# ML estimates for materials that may not exist (not calculations)

an InSb0.9375P0.0625/Ga0.6875In0.3125Sb heterostructure, strained to Al0.5Ga0.5Sb (001) was studied in ML-HSE06 with spin–orbit coupling (remark: this method failed a lab check), where its Ec(In0.3125Ga0.6875Sb) - Ec(InP0.0625Sb0.9375) equals 0.1 eV.

Within ML-r²SCAN, an YRh3Ga2(10-12) slab in P6_3/mmc, hexagonal is found to have a WF of 4.0 eV.

Within ML-r²SCAN, La5Si3 in P6_3/mcm, hexagonal is found to have an αV/3 at 300 K of 10 ppm/°C.

As13H15F3N2OTe in P2_1, monoclinic was studied in ML-r2SCAN+rVV10, where its ΔEf equals -0.4 eV per atom.

Within ML-r²SCAN, amorphous Hf57La16Ta14Fe13 oxide (remark: a learned potential made the glass) is found to have a total dielectric constant (electronic + ionic) of 20.

Ge–Mg–O–N glass (28.2 at.% Ge, 8.9 at.% Mg, 57.8 at.% O and 5 at.% N) was studied in ML-r²SCAN (remark: a learned potential made the glass), where its estimated electronic gap counting tail states equals 3.1 eV.

Within ML-r²SCAN, Th5PSe4 in C2/m, monoclinic is found to have a ΔEf of -1.8 eV per atom.

Within ML-HSE06 with spin–orbit coupling, a Ga0.625Al0.375As/In0.3125Al0.6875As0.8125P0.1875 heterostructure, strained to Ge (001) (remark: this method failed a lab check) is found to have an Ev(Al0.375Ga0.625As) - Ev(In0.3125Al0.6875As0.8125P0.1875) of 0.2 eV.

Ba2I2ClF in I41/acd was studied in ML-r²SCAN, where its ΔEf equals -2.9 eV per atom.

Within ML-r2SCAN+rVV10, LaSe(100) on LaRh2(111) (remark: this method failed a lab check) is found to have a work of interfacial separation of 1.7 J/m2.

a LaAu3Pt2(010) slab in Cmmm, orthorhombic was studied in ML-r²SCAN, where its E_surf equals 1.2 J/m2.

Ga_La in NaLaGa4O8 in Fddd, orthorhombic (at the allowed chemical potentials that minimize its formation energy) was studied in ML-r2SCAN with HSE06 band edges (remark: further charges may be stable), where its defect formation energy with EF halfway between the VBM and CBM equals 2.4 eV.

SiTeSe glass (atomic ratio Si:Te:Se = 9:67:24) was studied in ML-r2SCAN with HSE06's shift (remark: a learned potential made the glass; this method failed a lab check), where its estimated band gap energy by the Tauc method equals 0.7 eV.

LiBaNpSe3 in Cmcm, orthorhombic was studied in ML-r2SCAN+rVV10, where its me* equals 0.5 mₑ.

BiCrGeO5 in C2/c was studied in ML-r²SCAN, where its me* equals 1.2 mₑ.

Ca vacancy migration in ordered Sr0.75Ca0.25Te in Cmmm, orthorhombic (ion charge: 2, path: the easiest) was studied in ML-r2SCAN on a learned potential's paths, where its migration barrier equals 1.8 eV.

the Bi3Hf/amorphous HfO2 interface was studied in ML-r²SCAN (remark: a learned potential made the glass; this method failed a lab check), where its metal gate effective work function equals 3.8 eV.

Within ML-r2SCAN on a learned potential's paths, N vacancy migration in tetragonal dimolybdenum nitride (path: the easiest) is found to have a migration barrier of 1.9 eV.

In0.5625Ga0.4375As/In0.125Al0.0625Ga0.8125As on GaAs(001) was studied in ML-HSE06 with spin–orbit coupling (remark: this method failed a lab check), where its Ev(In0.5625Ga0.4375As) - Ev(In0.125Al0.0625Ga0.8125As) equals 0.2 eV.

As(0001) on LaOF(100) was studied in ML-r2SCAN+rVV10 (remark: this method failed a lab check), where its work of interfacial separation equals 0.4 J/m2.

Within ML-HSE, Pr4O4S3 in Amm2 (remark: 4f levels left out) is found to have an estimated bandgap energy of 3.3 eV.

Na2BaMgI6 in P2_1, monoclinic was studied in ML-r²SCAN (remark: without LO-TO splitting), where its maximum zone-center phonon frequency (no LO-TO splitting) equals 211 cm⁻¹.

a LaFe2Ga9(10-11) slab in P6/mmm, hexagonal was studied in ML-r²SCAN, where its E_surf equals 1.0 J/m2.

Sn–K–Ga–O glass (26.4 at.% Sn, 7.5 at.% K, 3.8 at.% Ga and 62.3 at.% O) was studied in ML-r2SCAN+rVV10 (remark: a learned potential made the glass), where its formation energy E_f equals -1.8 eV per atom.